Machine-learning estimates, not calculations

diamond cubic Si (space group Fd-3m), Pt at a Si site next to a Cl atom at an interstitial site / ML-estimated HSE06 (remark: shallow levels aren't counted) / 0/-1 level, VBM-referenced: 0.93 eV
wurtzite GaN (space group P63mc), K_Ga-Li_Ga complex / ML-predicted HSE06 (remark: shallow levels aren't counted) / ε(-2/-3) referenced to the valence band edge: 2.06 eV
diamond-cubic Ge, one S atom in place of a host Ge atom adjacent to the O_i defect / ML-estimated HSE06 (remark: shallow levels aren't counted) / thermodynamic +1/0 level above the valence band: 0.3 eV
wurtzite AlN, complex of substitutional arsenic on the nitrogen sublattice and a magnesium atom occupying an aluminum site / ML-HSE06 (remark: shallow levels aren't counted) / transition level above valence band (+3/+2): 0.66 eV
monoclinic HfO2, interstitial Fe atom in the first coordination shell of O at a site normally held by Hf / ML-HSE06 (remark: shallow levels aren't counted) / thermodynamic charge transition level (-2/-3) from the valence band: 4.39 eV
wurtzite ZnO (space group P63mc), H_i defect as a nearest neighbour of the Ge-on-Zn substitution / surrogate HSE06 (remark: shallow levels aren't counted) / +3/+1 level relative to the VBM: 1.65 eV
theta-Al2O3, Li atom occupying an Al site paired with interstitial F / surrogate HSE06 (remark: shallow levels aren't counted) / position of the +1/0 level above the VBM: 0.57 eV
monoclinic ZrO2, interstitial Cr beside substitutional As on the Zr sublattice / surrogate HSE06 (remark: shallow levels aren't counted) / +3/+2 level, VBM-referenced: 2.49 eV
alpha-quartz SiO2 (space group P3221), O interstitial beside a Cd atom occupying a Si site / ML-HSE06 (remark: shallow levels aren't counted) / energy of the +1/0 transition above the valence band top: 1.17 eV
bixbyite In$_{2}$O$_{3}$ (space group No. 206), interstitial vanadium paired with an O-on-In antisite defect / surrogate DFT-HSE06 (remark: shallow levels aren't counted) / trap level E$_{t}$ − E$_{v}$ (+2/+1): 2.17 eV
rutile TiO2, first-neighbour pair formed by the Fe interstitial and the C_O substitutional defect / surrogate HSE06 (remark: shallow levels aren't counted) / position of the +6/+5 level above the VBM: 1.93 eV
β-Ga2O3, nearest-neighbor pair of Mo substituting for Ga and F on the O site / ML-predicted HSE06 (remark: shallow levels aren't counted) / energy of the +2/+1 transition above the valence band top: 2.58 eV
4H-SiC, nearest-neighbour pair of the Si-on-C substitution and the Mg-on-Si substitution / ML-predicted HSE06 (remark: shallow levels aren't counted) / energy of the +3/+2 transition above the valence band top: 0.17 eV
sinoite (Si2N2O), complex of Nb in place of one Si atom and P replacing a Si atom / ML-predicted HSE06 (remark: shallow levels aren't counted) / transition level above valence band (0/-2): 5.19 eV
tetragonal SrTiO3, Li on the Ti site beside an Ag atom occupying a Ti site / surrogate HSE06 (remark: shallow levels aren't counted) / E(-1/-2) − E_VBM: 0.76 eV
zinc-blende SiGe, 1NN complex of Fe at an interstitial site with one Si atom in an interstitial position, an ordered alloy / ML-predicted HSE06 (remark: shallow levels aren't counted) / transition level above valence band (+1/0): 0.52 eV
cubic diamond (C), 1NN complex of the Br_C substitutional defect with one Sn atom in place of a host C atom / surrogate HSE06 (remark: shallow levels aren't counted) / ε(+2/+1) referenced to the valence band edge: 1.66 eV
β-Si3N4, Fe_Si-K_Si complex / estimated HSE06 (remark: shallow levels aren't counted) / -4/-5 thermodynamic level (from VBM): 4.88 eV
2H-WS2, nearest-neighbour configuration of substitutional Ti on the W site and C occupying one W site / surrogate HSE06 (remark: shallow levels aren't counted) / ε(0/-1) above the valence band maximum: 0.04 eV
h-BN (space group P63/mmc), C on B's site next to P on B's site / estimated HSE06 (remark: shallow levels aren't counted) / +3/+2 level, VBM-referenced: 1.36 eV
zircon, ZrSiO4, Hf_Zr-K_i pair / surrogate HSE06 (remark: shallow levels aren't counted) / ε(0/-1) − E_V: 5.9 eV
alpha-quartz GeO2 (space group P3121), complex of substitutional carbon on the oxygen sublattice and phosphorus in place of one oxygen atom / ML-predicted HSE06 (remark: shallow levels aren't counted) / ε(+1/0) above the valence band maximum: 3.37 eV
ZB InP, empty In lattice site directly beside Nb substituting for In / estimated HSE06 (remark: shallow levels aren't counted) / position of the 0/-1 level above the VBM: 0.65 eV
cubic Y2O3 (space group Ia-3), nearest-neighbor pair of a N atom occupying an O site and Fe on the Y site / ML-estimated HSE06 (remark: shallow levels aren't counted) / -1/-2 thermodynamic level (from VBM): 3.66 eV